# Learned estimates of DFT results for possibly hypothetical materials (not calculations)

Task: estimate the ML-r2SCAN meta-GGA result for a (001) slab of Sr-Rh-Ga compound Sr₃RhGa₃ (C2/m).
Answer: WF 2.6 eV